orthorhombic Rb₂PdPt₂S₄ [Fmmm] by ML-r2SCAN and r2SCAN+rVV10 => refractive index 2.52
rhombohedral Lu₃YAl₄O₁₂ [R3c] by ML-r2SCAN, of the electrons alone, at long wavelengths => refractive index 1.96
rhombohedral MoOS [R3m] by ML-hybrid DFT (HSE06) => refractive index 3.15
rhombohedral SrZr₄(VO₄)₆ [R3̄] by ML-r2SCAN+U and HSE06 => refractive index 1.88
monoclinic CdAg₅PS₆ [Pc] by ML-DFT (r2SCAN) => refractive index 2.62
AgAuAl2Se4 [I-4] by ML-DFT (r2SCAN) => refractive index 2.68
tetragonal ZnRhFe₄O₈ [P4₃2₁2] by ML-r2SCAN+U and HSE06 => refractive index 2.39
PdTeO3 [P21/m] by ML-hybrid DFT (HSE06) => refractive index 2.22
hexagonal Mg₂Mn₃O₈ [P6₃mc] by ML-hybrid DFT (HSE06) => refractive index 2.26
tetragonal Na₂UGeO₆ [P4₂/m] by ML-DFT (r2SCAN) => refractive index 1.78
monoclinic SnSi₂O₆ [C2/c] by ML-hybrid DFT (HSE06) => refractive index 1.68
tetragonal InNiYO₆ [P4₂nm] by ML-r2SCAN+U and HSE06 => refractive index 2.56
Zn3B2Se6 [R3] by ML-DFT (r2SCAN) => refractive index 2.46
monoclinic Mg₃Ta₆Ti₃N₁₆ [P2₁/m] by ML-DFT (r2SCAN) => refractive index 3.24
monoclinic Ba₇Sc₂Se₆F₈ [C2/m] by ML-hybrid DFT (HSE06) => refractive index 2.04
monoclinic Sr₃O₂(SO₄) [P2₁/m] by ML-hybrid DFT (HSE06) => refractive index 1.663
orthorhombic Ag₂SnTe₂S [Cmc2₁] by ML-r2SCAN and r2SCAN+rVV10 => refractive index 3.40
Ca2AlNbO6 [P21/c] by ML-hybrid DFT (HSE06) => refractive index 2.00
tetragonal Li₂Re₆Te₃₄Mo₉W₆ [P422] by ML-hybrid DFT (HSE06) => refractive index 3.67
monoclinic Sr₆Po₂SeF₆ [Cc] by ML-DFT (r2SCAN) => refractive index 2.07
hexagonal Ca₁₅Ti₄Cd₃Sn₂O₂₈ [P6̄m2] by ML-PBE0, of the electrons alone, at long wavelengths => refractive index 2.00
monoclinic Na₂HgSn₂S₆ [Cc] by ML-hybrid DFT (HSE06) => refractive index 2.15
monoclinic Nd₂ZnTiO₆ [P2₁/c] by ML-DFT (r2SCAN) => refractive index 2.25
ZnCdSe2 [Cm] by ML-r2SCAN and r2SCAN+rVV10 => refractive index 2.54